Within ML-r2SCAN with HSE06 band edges, Mn on Cd's site in Cd2ZnO3 (space group Imm2) (in the growth that favours it most) (remark: further charges may be stable) is found to have a defect formation energy E^f for a mid-gap Fermi level of -0.79 eV.
Within an ML model of the study of a defect (r2SCAN+rVV10, against HSE06's band edges), interstitial H in PbSe (space group Fm-3m) (remark: further charges may be stable) is found to have a ΔH_f of the defect at E_F = E_VBM + E_g/2 in its most favorable growth limit of 1.72 eV.
Si at the P position (Si_{P}) in orthorhombic KNaP3 (space group Fmmm) (defect formation energy minimized over growth conditions) was studied in ML-r2SCAN+rVV10 with HSE06 band edges (remark: further charges may be stable), where its defect formation energy E^f for a mid-gap Fermi level equals 1.13 eV.
I at the Te position (I_{Te}) in cubic magnesium telluride (space group F-43m) was studied in an ML model of the study of a defect (r2SCAN+rVV10, against HSE06's band edges) (remark: further charges may be stable), where its ΔH_f of the defect at E_F = E_VBM + E_g/2 in its most favorable growth limit equals 0.04 eV.
Within ML-r2SCAN with HSE06 band edges, Al in an interstitial position (Al_{i}) in monoclinic YWN3 (space group C2/c) (defect formation energy minimized over growth conditions) (remark: further charges may be stable) is found to have a defect formation energy E^f for a mid-gap Fermi level of 1.06 eV.
Within ML-r2SCAN+rVV10 with HSE06 band edges, Cl on S's site in SiS2 (space group P42/nmc) (in the growth that favours it most) (remark: further charges may be stable) is found to have a defect formation energy E^f for a mid-gap Fermi level of 1.25 eV.
Within ML-r2SCAN with HSE06 band edges, N at the O position (N_{O}) in tetragonal lutetium orthovanadate (space group I4_1/amd) (defect formation energy minimized over growth conditions) (remark: further charges may be stable) is found to have a defect formation energy E^f for a mid-gap Fermi level of 3.02 eV.
Within ML-r2SCAN with HSE06 band edges, Mn at the Zn position (Mn_{Zn}) in hexagonal zinc telluride (space group P6_3mc) (defect formation energy minimized over growth conditions) (remark: further charges may be stable) is found to have a defect formation energy E^f for a mid-gap Fermi level of 0.01 eV.
Within ML-r2SCAN+rVV10 with HSE06 band edges, Mg vacancy in Mg2Sn2As3P (space group C2) (in the growth that favours it most) (remark: further charges may be stable) is found to have a defect formation energy E^f for a mid-gap Fermi level of 2.27 eV.
Au at the Mg position (Au_{Mg}) in tetragonal MgIn2SiP4 (space group I-42m) (defect formation energy minimized over growth conditions) was studied in ML-r2SCAN with HSE06 band edges (remark: further charges may be stable), where its defect formation energy E^f for a mid-gap Fermi level equals 0.82 eV.
Within ML-r2SCAN with HSE06 band edges, P at the Si position (P_{Si}) in monoclinic zinc metasilicate (space group C2/c) (defect formation energy minimized over growth conditions) (remark: further charges may be stable) is found to have a defect formation energy E^f for a mid-gap Fermi level of -0.41 eV.
An Al antisite on the Co site (Al_{Co}) in cubic Zn2Co3AlS8 (space group P-43m) (defect formation energy minimized over growth conditions) was studied in ML-r2SCAN+rVV10 with HSE06 band edges (remark: further charges may be stable), where its defect formation energy E^f for a mid-gap Fermi level equals 0.13 eV.
H in an interstitial position (H_{i}) in orthorhombic Al5As3S3 (space group Pmm2) (defect formation energy minimized over growth conditions) was studied in ML-r2SCAN with HSE06 band edges (remark: further charges may be stable), where its defect formation energy E^f for a mid-gap Fermi level equals 1.15 eV.
P at the S position (P_{S}) in rhombohedral molybdenum sulfide selenide (space group R3m) (defect formation energy minimized over growth conditions) was studied in ML-r2SCAN+rVV10 with HSE06 band edges (remark: further charges may be stable), where its defect formation energy E^f for a mid-gap Fermi level equals 0.46 eV.
Within ML-r2SCAN+rVV10 with HSE06 band edges, Y at the Ba position (Y_{Ba}) in hexagonal Ba4Al7RhO16 (space group P6_3) (defect formation energy minimized over growth conditions) (remark: further charges may be stable) is found to have a defect formation energy E^f for a mid-gap Fermi level of 1.55 eV.
As at the O position (As_{O}) in rhombohedral Sc6WO12 (space group R-3) (defect formation energy minimized over growth conditions) was studied in ML-r2SCAN with HSE06 band edges (remark: further charges may be stable), where its defect formation energy E^f for a mid-gap Fermi level equals 3.09 eV.
Ta at the Cu position (Ta_{Cu}) in tetragonal Cu2ZnTeS4 (space group I-42m) was studied in an ML model of the study of a defect (r2SCAN, against HSE06's band edges) (remark: further charges may be stable), where its ΔH_f of the defect at E_F = E_VBM + E_g/2 in its most favorable growth limit equals 3.68 eV.
Si at the Al position (Si_{Al}) in rhombohedral LAO (space group R-3c) (defect formation energy minimized over growth conditions) was studied in ML-r2SCAN with HSE06 band edges (remark: further charges may be stable), where its defect formation energy E^f for a mid-gap Fermi level equals -0.28 eV.
Within ML-r2SCAN with HSE06 band edges, K at the Ba position (K_{Ba}) in orthorhombic Ba4CaSi2N6 (space group Fddd) (defect formation energy minimized over growth conditions) (remark: further charges may be stable) is found to have a defect formation energy E^f for a mid-gap Fermi level of 0.87 eV.
Within ML-r2SCAN+rVV10 with HSE06 band edges, Si at the Sn position (Si_{Sn}) in rhombohedral PbSnTe2 (space group R3m) (defect formation energy minimized over growth conditions) (remark: further charges may be stable) is found to have a defect formation energy E^f for a mid-gap Fermi level of 0.67 eV.
Within ML-r2SCAN+rVV10 with HSE06 band edges, a Se vacancy defect (Vac_{Se}) in triclinic ZnIn2Se2S2 (space group P1) (defect formation energy minimized over growth conditions) (remark: further charges may be stable) is found to have a defect formation energy E^f for a mid-gap Fermi level of 1.42 eV.
Within ML-r2SCAN+rVV10 with HSE06 band edges, a Bi antisite on the Se site (Bi_{Se}) in orthorhombic BiSeS (space group Cmc2_1) (defect formation energy minimized over growth conditions) (remark: further charges may be stable) is found to have a defect formation energy E^f for a mid-gap Fermi level of 1.42 eV.
Zn on In's site in K2NaInAs2 (space group Ibam) was studied in an ML model of the study of a defect (r2SCAN+rVV10, against HSE06's band edges) (remark: further charges may be stable), where its ΔH_f of the defect at E_F = E_VBM + E_g/2 in its most favorable growth limit equals 0.21 eV.
F at the O position (F_{O}) in orthorhombic ordered Sn0.875Ge0.125O2 (space group Immm) (defect formation energy minimized over growth conditions) was studied in ML-r2SCAN with HSE06 band edges (remark: further charges may be stable), where its defect formation energy E^f for a mid-gap Fermi level equals -1.08 eV.